| Compound | Symmetry | Case | Method | Result |
|---|---|---|---|---|
| monoclinic Ba3Tl2Ag4 | #12 | - | ML-r²SCAN | minimum plasma frequency 1.92 eV |
| Sr3Sn4P6 | P21/m | - | ML-r2SCAN+rVV10 | CB1–CB2 separation 0.08 eV |
| orthorhombic Ba3CaSe4 | #65 | at 300 kelvin | ML-r2SCAN+rVV10 | anharmonic phonon linewidth as a percentage of phonon frequency (weighted by heat capacity) 1.88 |
| monoclinic Sr2Zr3O8 | #12 | - | ML-r²SCAN | maximum IR mode intensity 2797 km/mol |